# Neural-network predictions for known or invented materials (not first-principles results)

compound, symmetry, system, method, ionisation energy [eV]
monoclinic strontium hafnium oxide (Sr₂HfO₄), "P2₁/c, No. 14", "(010) surface, from the bulk band edges", ML-DFT-HSE06, 5.1
orthorhombic thallium iron sulfide (TlFe₂S₂), "Cmcm, No. 63", "(130) surface, from the bulk band edges", ML-DFT-HSE06, 4.6
Ba3Sr4S7, Immm, "(011) surface, from the bulk band edges", ML-DFT-HSE06, 5.0
orthorhombic BaSnOS (100), "Cmcm, No. 63", from the bulk band edges, ML-DFT-HSE06, 4.4
SrV(PO4)2, C2/m, "(001) surface, from the bulk band edges", ML-r2SCAN+U, 4.2
monoclinic gallium copper sulfide (Ga₂CuS₄), "C2/m, No. 12", "(110) surface, from the bulk band edges", ML-DFT-HSE06, 6.3
monoclinic nickel niobium oxide (NiNb₂O₆), "C2/m, No. 12", "(311) surface, from the bulk band edges", ML-DFT-HSE06, 8.5
monoclinic strontium technetium oxide (SrTcO₃), "C2/m, No. 12", "(111) surface, from the bulk band edges", ML-DFT-HSE06, 5.1
Li5SbS4, Cmc21, "(100) surface, from the bulk band edges", ML-DFT-HSE06, 5.7
orthorhombic cesium cadmium rhodium fluoride (CsCdRhF₆), "Imma, No. 74", "(100) surface, from the bulk band edges", ML-DFT-r2SCAN, 5.9
tetragonal calcium hafnium oxide (Ca₄Hf₃O₁₀), "I4/mmm, No. 139", "(001) surface, from the bulk band edges", ML-DFT-HSE06, 5.7
CaMnZnP2, P3m1, "(11-20) surface, from the bulk band edges", ML-DFT-HSE06, 4.4